README: all listed values are machine-learned estimates of what the stated method would give and should not be cited as calculations or measurements. Some random noise has been added.

The value we adopt for the surrogate hybrid DFT (HSE06) binding energy (positive if they attract) (between neutral defects) of Au on Ga's site next to Mg on Ga's site in zinc-blende GaP (F-43m) is about 0.3 eV.
This section concerns the AgMg(110)/ScB2(10-11) (aluminium diboride type) boundary decorated with 8.4e14 atoms/cm² of S (remark: this method has passed no lab check, and failed one on pairs that react), whose relaxed separation energy per unit area in surrogate r2SCAN+rVV10 is about 1.4 J m-2.
With exchange and correlation described by surrogate hybrid DFT (HSE06), the binding energy Eb for neutral pair from neutral constituents (positive = bound) for a vacancy–W defect pair (V_{Ge}–W_{Ge}) in Ge is 1.61 eV.
The surrogate DFT (r2SCAN) minimum segregation energy (interface minus semiconductor interior, at the most favourable site) for Ga substituting for Ge at the buried interface of Ni2Ge (Co2Si type)-covered Ge(001) (remark: an idealized interface) is about -0.4 eV.
